Estimates for ideal, clean interfaces

estimated r2SCAN+rVV10 run on Ge(111) grown on 4H SiC(0001)A finished: work of separation = 2.99 J/m²
estimated r2SCAN+rVV10 run on I-42d SiO2(100) on I23 Bi12GeO20(110) finished: work of separation = 1.7 J/m²
estimated r2SCAN+rVV10 run on Pnma Cr3C2(001) on Pm-3m SrTiO3(110) (remark: this method failed a lab check: work of separation) finished: work of separation = 2.14 J/m²
estimated r2SCAN+rVV10 run on As(0001) grown on Na₂O(111) (remark: this method failed a lab check: work of separation) finished: work of separation = 0.41 J/m²
estimated r2SCAN+rVV10 run on I4/mcm Cr5B3(001) on P42/n Zr3Ge(100) finished: work of separation = 4.41 J/m²
estimated r2SCAN+rVV10 run on Sr₃Ti₂O₇(001) grown on AlAs(110) finished: work of separation = 1.09 J/m²
estimated r2SCAN+rVV10 run on Sn(101) grown on MgH₂(100) (remark: this method failed a lab check: work of separation) finished: work of separation = 0.36 J/m²
estimated r2SCAN+rVV10 run on ZrRu(100) grown on Ta(100) finished: work of separation = 6.69 J/m²
estimated r2SCAN+rVV10 run on I4mm Pb2ZrTiO6(100) [perovskite (110)] on Pnma CaSnO3(001) finished: work of separation = 3.05 J/m²
estimated r2SCAN+rVV10 run on CoB(001) grown on YVO₄(110) (remark: this method failed a lab check: work of separation) finished: work of separation = 1.66 J/m²
estimated r2SCAN+rVV10 run on TiSe(101̄0) grown on Cu₂SnTe₃(121) finished: work of separation = 0.88 J/m²
estimated r2SCAN+rVV10 run on Nb(110) grown on Ba₂ZrO₄(001) (remark: this method failed a lab check: work of separation) finished: work of separation = 1.05 J/m²
estimated r2SCAN+rVV10 run on HfC(100) grown on FeBO₃(101̄4) (remark: this method failed a lab check: work of separation) finished: work of separation = 1.25 J/m²
estimated r2SCAN+rVV10 run on Fm-3m Ag(100) on P-6m2 NbN(10-10) finished: work of separation = 1.82 J/m²
estimated r2SCAN+rVV10 run on Pm-3m ErMg(111) on Fm-3m LaSb(100) finished: work of separation = 1.56 J/m²
estimated r2SCAN+rVV10 run on TiIr₃(110) grown on LaMg₃(100) finished: work of separation = 4.25 J/m²
estimated r2SCAN+rVV10 run on LaH₂(111) grown on AlP(111)A (remark: this method failed a lab check: work of separation) finished: work of separation = 1.78 J/m²
estimated r2SCAN+rVV10 run on P63/mmc Ti3SiC2(0001) on R-3m Ti8C5(0001) finished: work of separation = 5.55 J/m²
estimated r2SCAN+rVV10 run on P63/mmc Zn(0001) on Pm-3m TbHg(110) finished: work of separation = 1.77 J/m²
estimated r2SCAN+rVV10 run on IrO₂(110) grown on Na(110) finished: work of separation = 2.43 J/m²
estimated r2SCAN+rVV10 run on LaZn₅(112̄1) grown on tetragonal GeO₂(110) (remark: this method failed a lab check: work of separation) finished: work of separation = 1.64 J/m²
estimated r2SCAN+rVV10 run on Cu₂CdGeSe₄(001) grown on LaOBr(001) finished: work of separation = 0.36 J/m²
estimated r2SCAN+rVV10 run on I4/m Nb21S8(100) on P63/mmc Tl(10-10) finished: work of separation = 1.69 J/m²
estimated r2SCAN+rVV10 run on Ni₃Se₂(011̄2) grown on TiO₂(110) [P4₂/mnm] (remark: this method failed a lab check: work of separation) finished: work of separation = 0.32 J/m²